# Estimates from a network trained on simulations for real and hypothetical materials

[ML-r2SCAN+rVV10] LaP(100) deposited on SiO₂(101) (P4₁2₁2) (remark: this method failed a lab check): ideal work of separation = 1.79 J/m2
[ML-r2SCAN+rVV10] a-Mg₈As₃₉Te₅₃ (at.%) (remark: a learned potential made the glass): volumetric mass density = 5.24 g/cm^3